Surrogate-model predictions

Q: What does surrogate r2SCAN+rVV10 give for P-62m Pd2Ge(10-10) on top of P4/mmm BaNb7O9(001)?
A: The interface separation energy is 1.4 J m⁻².

Task: estimate the surrogate r2SCAN+rVV10 result for Pm-3m SrMg(110) on P4/mbm Nb3Si2(110).
Answer: interface separation energy 2.4 J m⁻²

Task: estimate the surrogate r2SCAN+rVV10 result for P6/mmm YB2(11-20) on top of Pm-3m NdZn(110).
Answer: interface separation energy 2.3 J m⁻²

Q: What does surrogate r2SCAN+rVV10 give for Fd-3m YNi2(100) on top of Cmcm ZrSi(010)?
A: The interface separation energy is 3.2 J m⁻².